1. K0.5Na0.5TaO3/La0.5Y0.5ScO3 on LSAT(001): an ML model of a dielectric-dependent hybrid + SOC (remark: this method failed a lab check) valence band step from La0.5Y0.5ScO3 to K0.5Na0.5TaO3 -0.32 eV
2. Sr0.5Pb0.5TiO3/BaSnO3 on LaScO3(001): an ML model of a dielectric-dependent hybrid + SOC (remark: this method failed a lab check) valence band step from BaSnO3 to Sr0.5Pb0.5TiO3 1.50 eV
3. β-Al0.5In0.5GaO3/β-Al1.5In0.25Ga0.25O3 on β-Al0.5Ga1.5O3(001): an ML model of a dielectric-dependent hybrid + SOC (remark: this method failed a lab check) valence band step from β-Al1.5In0.25Ga0.25O3 to β-Al0.5In0.5GaO3 0.57 eV
4. Sr0.5Ca0.5SnO3/Ba0.5Pb0.5Zr0.5Ge0.5O3 on SrSnO3(001): an ML model of a dielectric-dependent hybrid + SOC (remark: this method failed a lab check) valence band step from Ba0.5Pb0.5Zr0.5Ge0.5O3 to Sr0.5Ca0.5SnO3 -1.13 eV
5. junction between LaSc0.25Ga0.75O3 and CaSnO3 on AgNbO3(001): an ML model of a dielectric-dependent hybrid + SOC (remark: this method failed a lab check) valence band step from CaSnO3 to LaGa0.75Sc0.25O3 0.78 eV
6. junction between YScO3 and KNb0.5Ta0.5O3 on KTaO3(001): an ML model of a dielectric-dependent hybrid + SOC (remark: this method failed a lab check) valence band step from KTa0.5Nb0.5O3 to YScO3 -0.08 eV
7. junction between β-AlGaO3 and β-Al0.5In0.25Ga1.25O3 on β-Al0.25In0.25Ga1.5O3(−201): an ML model of a dielectric-dependent hybrid + SOC (remark: this method failed a lab check) valence band step from β-Al0.5In0.25Ga1.25O3 to β-AlGaO3 -0.28 eV
8. junction between β-Ga2O3 and β-Ga1.75Al0.25O3 on β-Sc2O3(001): an ML model of a dielectric-dependent hybrid + SOC (remark: this method failed a lab check) valence band step from β-Al0.25Ga1.75O3 to β-Ga2O3 -0.01 eV
9. junction between β-Ga1.75In0.25O3 and β-Ga0.75Al1.25O3 on β-Al1.5Sc0.25Ga0.25O3(001): an ML model of a dielectric-dependent hybrid + SOC (remark: this method failed a lab check) valence band step from β-Al1.25Ga0.75O3 to β-In0.25Ga1.75O3 0.30 eV
10. junction between CaZrO3 and LaLu0.5Sc0.5O3 on La0.5Y0.5Sc0.5Lu0.5O3(001): an ML model of a dielectric-dependent hybrid + SOC (remark: this method failed a lab check) valence band step from LaSc0.5Lu0.5O3 to CaZrO3 -0.81 eV
11. junction between KSb0.75Ta0.25O3 and NaNbO3 on SrHfO3(001): an ML model of a dielectric-dependent hybrid + SOC (remark: this method failed a lab check) valence band step from NaNbO3 to KTa0.25Sb0.75O3 -0.40 eV
12. junction between Ca0.5Ba0.5SnO3 and PbTi0.75Zr0.25O3 on PbZrO3(001): an ML model of a dielectric-dependent hybrid + SOC (remark: this method failed a lab check) valence band step from PbZr0.25Ti0.75O3 to Ba0.5Ca0.5SnO3 -1.46 eV
13. junction between β-AlGa0.5In0.5O3 and β-Al1.25In0.5Ga0.25O3 on β-Al0.5In0.25Ga1.25O3(−201): an ML model of a dielectric-dependent hybrid + SOC (remark: this method failed a lab check) valence band step from β-Al1.25In0.5Ga0.25O3 to β-AlIn0.5Ga0.5O3 0.14 eV
14. junction between β-Al0.75In0.5Ga0.75O3 and β-Ga1.75Al0.25O3 on β-In0.25Ga1.75O3(010): an ML model of a dielectric-dependent hybrid + SOC (remark: this method failed a lab check) valence band step from β-Al0.25Ga1.75O3 to β-Al0.75In0.5Ga0.75O3 -0.03 eV
15. junction between β-AlGa0.75In0.25O3 and β-AlGa0.5In0.5O3 on β-AlIn0.5Ga0.5O3(001): an ML model of a dielectric-dependent hybrid + SOC (remark: this method failed a lab check) valence band step from β-AlIn0.5Ga0.5O3 to β-AlIn0.25Ga0.75O3 -0.10 eV
16. junction between β-Al0.75In0.5Ga0.75O3 and β-Ga0.5Al1.5O3 on β-Al0.25Ga1.75O3(−201): an ML model of a dielectric-dependent hybrid + SOC (remark: this method failed a lab check) valence band step from β-Al1.5Ga0.5O3 to β-Al0.75In0.5Ga0.75O3 0.70 eV
17. junction between KSbO3 and SrTiO3 on Ba0.5Sr0.5Zr0.25Sn0.75O3(001): an ML model of a dielectric-dependent hybrid + SOC (remark: this method failed a lab check) valence band step from SrTiO3 to KSbO3 -0.52 eV
18. junction between Sr0.5Ba0.5HfO3 and BaTi0.75Sn0.25O3 on KTaO3(001): an ML model of a dielectric-dependent hybrid + SOC (remark: this method failed a lab check) valence band step from BaSn0.25Ti0.75O3 to Ba0.5Sr0.5HfO3 -0.41 eV
19. junction between SrTi0.5Zr0.5O3 and LaScO3 on NaTaO3(001): an ML model of a dielectric-dependent hybrid + SOC (remark: this method failed a lab check) valence band step from LaScO3 to SrZr0.5Ti0.5O3 -0.28 eV
20. junction between β-Ga0.75Al1.25O3 and β-Al1.25In0.5Ga0.25O3 on β-Ga2O3(010): an ML model of a dielectric-dependent hybrid + SOC (remark: this method failed a lab check) valence band step from β-Al1.25In0.5Ga0.25O3 to β-Al1.25Ga0.75O3 0.09 eV
21. junction between AgTaO3 and CaTi0.25Zr0.75O3 on PbSnO3(001): an ML model of a dielectric-dependent hybrid + SOC (remark: this method failed a lab check) valence band step from CaZr0.75Ti0.25O3 to AgTaO3 0.87 eV
22. junction between KNbO3 and LaY0.5Al0.5O3 on RaSnO3(001): an ML model of a dielectric-dependent hybrid + SOC (remark: this method failed a lab check) valence band step from LaAl0.5Y0.5O3 to KNbO3 0.34 eV
23. junction between SrTi0.5Zr0.5O3 and Ca0.5Pb0.5Zr0.5Sn0.5O3 on BaTiO3(001): an ML model of a dielectric-dependent hybrid + SOC (remark: this method failed a lab check) valence band step from Ca0.5Pb0.5Zr0.5Sn0.5O3 to SrZr0.5Ti0.5O3 -1.10 eV
24. junction between CaZrO3 and Sr0.5Ba0.5TiO3 on Ca0.5Pb0.5Zr0.5Ge0.5O3(001): an ML model of a dielectric-dependent hybrid + SOC (remark: this method failed a lab check) valence band step from Ba0.5Sr0.5TiO3 to CaZrO3 -0.79 eV
25. junction between LaLu0.5Al0.5O3 and SrSn0.75Zr0.25O3 on CaHfO3(001): an ML model of a dielectric-dependent hybrid + SOC (remark: this method failed a lab check) valence band step from SrZr0.25Sn0.75O3 to LaAl0.5Lu0.5O3 0.95 eV
26. β-Al0.75Ga1.25O3/β-Al0.25In0.25Ga1.5O3 on β-Al0.25Ga1.75O3(010): an ML model of a dielectric-dependent hybrid + SOC (remark: this method failed a lab check) valence band step from β-Al0.25In0.25Ga1.5O3 to β-Al0.75Ga1.25O3 -0.01 eV
27. SrHf0.75Sn0.25O3/CaSnO3 on SrTiO3(001): an ML model of a dielectric-dependent hybrid + SOC (remark: this method failed a lab check) valence band step from CaSnO3 to SrHf0.75Sn0.25O3 0.24 eV
28. β-Al1.5In0.25Ga0.25O3/β-Al0.75In0.5Ga0.75O3 on β-Ga2O3(001): an ML model of a dielectric-dependent hybrid + SOC (remark: this method failed a lab check) valence band step from β-Al0.75In0.5Ga0.75O3 to β-Al1.5In0.25Ga0.25O3 -0.41 eV
29. junction between β-AlGaO3 and β-Al0.25In0.5Ga1.25O3 on β-Ga2O3(010): an ML model of a dielectric-dependent hybrid + SOC (remark: this method failed a lab check) valence band step from β-Al0.25In0.5Ga1.25O3 to β-AlGaO3 -0.15 eV
30. junction between PbTiO3 and CaTi0.25Hf0.75O3 on SrTiO3(001): an ML model of a dielectric-dependent hybrid + SOC (remark: this method failed a lab check) valence band step from CaHf0.75Ti0.25O3 to PbTiO3 1.46 eV
31. junction between LaScO3 and LaY0.5Ga0.5O3 on KNbO3(001): an ML model of a dielectric-dependent hybrid + SOC (remark: this method failed a lab check) valence band step from LaGa0.5Y0.5O3 to LaScO3 0.07 eV
32. junction between NaSb0.75Ta0.25O3 and KNbO3 on BaSnO3(001): an ML model of a dielectric-dependent hybrid + SOC (remark: this method failed a lab check) valence band step from KNbO3 to NaTa0.25Sb0.75O3 -0.45 eV